Surrogate-model predictions

[ML-predicted r2SCAN+rVV10] Ca(110) [Fm-3m] on a Na2O(111) [Fm-3m] substrate (remark: this method failed a lab check: work of separation): work of separation per unit area = 0.81 J m⁻²
[ML-predicted r2SCAN+rVV10] Na(110)/NbN(001) (remark: this method has passed no lab check, and failed one on pairs that react): interface separation energy = 0.76 J m⁻²